# Estimates from a network trained on simulations for possibly hypothetical materials (not calculations)

ML-r²SCAN run on LaSbO (P2_1/m, no. 11), neutral V(O), O-rich finished: formation energy = 6.0 eV
ML-r²SCAN run on PtIrSnCo5Ca (Amm2, no. 38) finished: shear modulus = 52 GPa
ML-r²SCAN run on Zn2TbSi2(112) slab (I4/mmm, no. 139) finished: work function = 4.3 eV
ML-HSE06 run on ScKB2O5 (P-1, no. 2) finished: estimated band gap = 6.5 eV
ML-r²SCAN run on a-FeNiB (atomic ratio Fe:Ni:B = 53:27:20) (remark: a learned potential made the glass) finished: formation energy = 0.0 eV/atom
ML-LDA run on MoScB (P-62m, no. 189) finished: bulk modulus = 184 GPa
ML-r²SCAN run on ErTi31C31H (C2/m), (311) surface finished: surface energy = 1.7 J/m2
ML-r²SCAN+rVV10 with HSE06 band edges run on trigonal SnS2 (0001) on a rhombohedral LaCuO2 (01-12) substrate finished: valence offset (film less substrate) = -1.1 eV
ML-r²SCAN run on non-crystalline Mg17.5Ga16.1Zn12.4O54 (remark: a learned potential made the glass) finished: static dielectric constant = 11
ML-r²SCAN+rVV10 on a learned potential's paths run on Na4P2S6 (C2/m), P migration by the vacancy mechanism, charge: 2, path: the easiest finished: migration barrier = 1.1 eV
ML-r²SCAN run on Cu2Pd8Sc(112) slab (C2/m, no. 12) finished: surface energy = 1.6 J/m2
ML-r²SCAN run on CoFe3Mo2 (P6_3/mmc, no. 194) finished: plasma frequency = 2.8 eV
an ML model of a dielectric-dependent hybrid+SOC run on YScO3/Ba0.5Ca0.5TiO3 on LaScO3(001) (remark: this method failed a lab check) finished: hole barrier from the first layer into the second = -0.2 eV
ML-r²SCAN+rVV10 with HSE06 band edges run on tetragonal CrO2 (110) contact to orthorhombic SrHfO3 (001), lattice match 3 (remark: this method failed a lab check) finished: electron barrier = 3.8 eV
ML-r²SCAN run on Rh2PtRu2Ir4Co3La24 (P2/m, no. 10) finished: plasma frequency = 2.1 eV
ML-r²SCAN run on Nb3OB2 (P6_3/mmc, no. 194) finished: formation energy = -1.1 eV/atom
ML-r²SCAN+rVV10 with HSE06 band edges run on trigonal BaMg2Bi2 (0001) on a cubic Ca3BiN (110) substrate, lattice match 3 finished: valence offset (film less substrate) = -0.3 eV
ML-r²SCAN+rVV10 run on fcc Cu (111)/orthorhombic ZrSi (010) interface (remark: this method failed a lab check) finished: work of separation = 3.0 J/m²
ML-DD-RSH-CAM run on LaCN2Cl (Cmcm, no. 63), V(N) (remark: further charges may be stable) finished: transition level above valence band (+1/0) = 4.3 eV
ML-r²SCAN+rVV10 run on amorphous Al48Sr37La15 oxide (remark: a learned potential made the glass) finished: density = 4.2 g/cm³
ML-r²SCAN run on AlGaPdNi (P4mm, no. 99) finished: shear modulus = 53 GPa
ML-r²SCAN+rVV10 run on C15H18ClNO (P21) finished: electron effective mass = 6 m_e
ML-r²SCAN+rVV10 with HSE06 band edges run on bcc Ta (110) contact to hexagonal Na3As (0001) (remark: this method failed a lab check) finished: electron barrier = -0.4 eV
ML-r²SCAN run on ZnRh3 (Imm2, no. 44) finished: plasma frequency = 5.4 eV
ML-r²SCAN run on Ni9ZrSb2 (P4/mmm, no. 123) finished: plasma frequency = 2.5 eV
ML-r²SCAN run on TlCu2Tb (Fm-3m, no. 225) finished: plasma frequency = 4.9 eV
ML-r²SCAN+rVV10 run on Pmc21 AlInN2(010) [wurtzite (10-10)] on Fm-3m Cu(100), fit 2 (remark: this method failed a lab check) finished: work of separation = 2.3 J/m²
ML-r²SCAN+rVV10 with HSE06 band edges run on tetragonal TaP (001) contact to rocksaline MgMoN2 (0001) (remark: this method failed a lab check) finished: electron barrier = 1.4 eV
ML-HSE06 run on non-crystalline Ta17Si12.6Y1.9O64.4N4.1 (remark: a learned potential made the glass) finished: estimated gap with tail states = 4.3 eV
ML-r²SCAN run on NpTeO4 (R-3m, no. 166) finished: hole mass = 6 m_e
ML-r²SCAN run on HfPd3O8 (P2, no. 3) finished: mean lattice thermal conductivity with one isotope of each element at 300 K by the Boltzmann equation in r2SCAN = 19 W/(m K)
ML-DD-RSH-CAM run on Sn7GeO16 (Immm, no. 71), H(i) (remark: further charges may be stable) finished: transition level above valence band (+1/0) = 4.1 eV